Estimates from a network trained on simulations for known or invented materials (not calculations).

compound; symmetry; theory; remark; result
amorphous gallium-selenium (23 at.% Ga and 77 at.% Se); -; ML-r2SCAN+D3; a learned potential made the glass; predicted bandgap without tail states 1.3 eV
AlTlSe2; R-3m, #166; ML-DD-r2SCANH with spin-orbit coupling; -; predicted band gap 1.0 eV